Compound & Space group & Functional & Free-carrier plasma energy without interband screening [eV] \\
\hline
ScZr2Ir3 & P4/mmm & ML-r2SCAN meta-GGA & 5.63 \\
Hf$_{10}$NbAlSb$_4$ & I422, no. 97 & ML-r2SCAN meta-GGA & 2.51 \\
NbVGe4 & C2/m & ML-r2SCAN meta-GGA & 4.85 \\
Ni$_6$Si$_2$P & P-62m, no. 189 & ML-r2SCAN meta-GGA & 3.95 \\
FePt$_5$Ga$_2$ & P4/mmm, no. 123 & ML-r2SCAN meta-GGA & 2.83 \\
TaCr$_3$Ge$_2$ & P6$_3$/mmc, no. 194 & ML-r2SCAN meta-GGA & 2.20 \\
Ag2CuPtAl4 & Amm2 & ML-r2SCAN meta-GGA & 5.92 \\
Te$_6$IrPd & I4/mmm, no. 139 & ML-r2SCAN meta-GGA & 4.92 \\
LaAl$_2$Sb$_2$ & Cmcm, no. 63 & ML-r2SCAN meta-GGA & 4.01 \\
BaCoZn$_2$ & P-1, no. 2 & ML-r2SCAN meta-GGA & 2.66 \\
Sr$_3$Au$_4$ & R-3, no. 148 & ML-r2SCAN meta-GGA & 3.18 \\
LaPd$_6$Bi$_2$ & P-3m1, no. 164 & ML-r2SCAN meta-GGA & 4.28 \\